Approximate values from a learned model for possibly hypothetical materials:

Calculations on Na$_{6}$ZnTe$_{4}$ in #186 with ML-r2SCAN+rVV10 yield a predicted rate of change of the minimum vertical gap with the natural logarithm of volume of -1.0 eV.

With ML-r2SCAN meta-GGA, we obtain for SrHf$_{2}$N$_{3}$ in #151 a net spin moment of 0.00 Bohr magnetons per atom.

Calculations on Co4RhGaN2 in Pmmn with ML-r2SCAN meta-GGA yield a net spin moment of 0.00 Bohr magnetons per atom.

With ML-r2SCAN meta-GGA, we obtain for Ca2Pt6Au in C2/m an Im ε$_{inter}$ at ħω = 1.5 eV of 32.

With ML-r2SCAN meta-GGA, we obtain for SmPa2Ge3P6Rh9 in P-62m a total DOS at the Fermi energy of 0.55 per eV per atom.

Calculations on Au$_{3}$CuSe$_{2}$ in #214 with ML-r2SCAN + spin-orbit coupling yield a conduction-band spin splitting Δ$_{c}$ of 0 meV.

Calculations on Sr$_{2}$ZnO$_{3}$ in #15 with ML-r2SCAN meta-GGA yield an elastic stiffness C13 of 57 GPa.

With ML-r2SCAN meta-GGA, we obtain for La3V2Ga2Pd2Au2 in Imm2 a bulk modulus of 84 GPa.